Surrogate-model predictions

| Formula | Symmetry | System | Theory | Result |
|---|---|---|---|---|
| ZrSiO4 | I41/amd | As on O's site next to interstitial H | ML-HSE | binding energy (positive if they attract) (Fermi level at the valence band's top) -1.04 eV |
| wurtzite zinc oxide | No. 186 | Be in an interstitial position neighboring a substitutional Ag impurity at the Zn site | ML-estimated HSE | binding energy (positive if they attract) (between neutral defects) 3.1 eV |